Estimates, from a fitted model

CdH4I3N's ML-estimated refractive index is 1.92.

TaAu$_{3}$S$_{4}$'s ML-estimated refractive index is 2.65.